Learned estimates of DFT results for real and hypothetical materials (not first-principles results).

## α-cristobalite-structured SiO2 (101)/Hf (0001) interface
ML-r2SCAN+rVV10 with HSE06 band edges results
φBn: 3.05 eV

## Br5 Cd1 Li1 Rb2 in No. 36
ML-r2SCAN+rVV10 results
hole eff. mass: 3.9 mₑ

## Ge16 N32 Rh1 Ta8 in No. 38
ML-r2SCAN results
ΔEf: -0.48 eV atom⁻¹

## Ag2 As1 Cu2 Mg2 O8 P1 in No. 1
ML-HSE06 results
estimated bandgap energy: 1.88 eV